# Approximate values from a learned model (not first-principles results)

crystal  space group  system  functional  remark  result
amorphous Hf0.8Mg0.2O1.8/1L WSe2 insulator-semiconductor interface  -  -  ML-r2SCAN with hybrid band edges  a learned potential made the glass; this method failed a lab check  electron barrier height 1.86 eV
YB12 on Ge(110)  -  -  ML-r2SCAN with HSE06 band edges  this method failed a lab check  ΦBn 0.47 eV
a-GaAsTeSe (atomic ratio Ga:As:Te:Se = 15:25:50:10)  -  -  an ML model of a learned potential  -  specific mass 5.19 g cm⁻³
MgZn4Se5 (0 1 0)  Cmc21  from the bulk band edges  ML-DFT-r2SCAN  -  ionization potential (IP) 6.12 eV
MgScTiS4  P2  -  ML-DFT-r2SCAN  -  electron band mass 1.37 mₑ
SrCaZnCdSn4O12  R3  -  ML-DFT-r2SCAN  -  compression modulus 152 GPa
Ce7U2O19  C2/m  neutral vacant O site (Va_O), oxygen chemical potential at its upper limit  ML-DFT-r2SCAN  -  formation energy 2.72 eV
amorphous Si74Al14Zr12 oxynitride with 32% N  -  -  ML-r2SCAN with HSE06's shift  a learned potential made the glass; this method failed a lab check  estimated optical band gap (Tauc) 4.15 eV
Ga4Fe11Si2Sn2  Amm2  -  ML-DFT-r2SCAN  -  compression modulus 126 GPa
β-AlxIn1−xGaO3 (x = 0.75)/β-Al0.25In0.5Ga1.25O3 interface, pseudomorphic on β-Ga2O3(−201)  -  -  an ML model of a dielectric-dependent hybrid with spin–orbit coupling  this method failed a lab check  band offset VBM(first layer) − VBM(second layer) -0.34 eV
Y4CoSbO12  P-1  at 300 kelvin  ML-DFT-r2SCAN  -  phonon thermal conductivity of the isotopically pure crystal 4.4 W m⁻¹ K⁻¹
C4H3ClO4  P21/c  Se at the Cl position (Se_Cl)  ML-r2SCAN with HSE06 band edges  further charges may be stable  ε(+/0) − Ev 1.09 eV
NaCdVO4  Pnma  -  ML-DFT-HSE06  -  estimated energy gap 4.76 eV
K4MgPt6Se9  R3  -  ML-DFT-HSE06  -  electronic contribution to the dielectric constant 6.98
In(101)/1L WSe2 junction  -  -  ML-r2SCAN+rVV10 with HSE06 band edges  this method failed a lab check  ΦBn 0.52 eV
Pt3PdAl4  P4/mmm  -  ML-DFT-r2SCAN  -  plasma energy ħω_p 7.07 eV
ZnGeO3  R-3  Cl at the O position (Cl_O)  ML-DFT-HSE06  further charges may be stable  ε(+/0) − Ev 4.42 eV
As2Se5  Fdd2  -  ML-r2SCAN and r2SCAN+rVV10  -  static dielectric constant κ 7.6
Mn2MoC3  C2/m  -  ML-DFT-r2SCAN  -  compression modulus 240 GPa
amorphous Co77Ti16B7 oxide  -  -  ML-r2SCAN+rVV10  a learned potential made the glass  gravimetric density 5.00 g cm⁻³
BaZnSnSe4  Fdd2  Sn on the Zn site (Sn_Zn), defect formation energy minimized over growth conditions  ML-r2SCAN+rVV10 with HSE06 band edges  further charges may be stable  midgap formation energy 0.76 eV
Ca2PtCu2 (1 2 1)  Immm  -  an ML model of the study of adsorption in HSE06+D4 (starting from r2SCAN's structures)  -  HSE06-D4 Ead of S -2.42 eV
P-3m1 HfS2(0001) on Fm-3m TiC(100)  -  -  ML-r2SCAN+rVV10  this method failed a lab check  work of separation W_sep 0.50 J/m2
Ag2IrCl5  Immm  -  ML-DFT-r2SCAN  -  compression modulus 26.8 GPa